Estimates, from a fitted model

Columns: ML-estimated atomic volume [Å³]; ML-estimated Debye temperature Θ_D [kelvins]; ML-estimated thermal conductivity [W/(m K)]; ML-estimated formation enthalpy [eV per atom]; ML-estimated bulk modulus K [GPa]
Ca3Mo3ClO8: 13.2, 440, 3.82, -2.55, 122
NiTi2O4: 10.7, 590, 3.02, -2.74, 171
NaFeCuF6: 12.4, 360, 2.68, -2.44, 48.9
Rb3Co2Se4: 30, 160, 1.18, -0.90, 20.9
Nd3P4Ni7: 14.9, 350, 11.5, -0.95, 137
ordered K0.5Li0.5AsH2SeO3: 14.5, 260, 0.98, -1.23, 23.9
Ca2DyTaO6: 13.1, 460, 2.36, -3.50, 150
SrAl2SiSe6: 25, 240, 0.75, -1.21, 38.1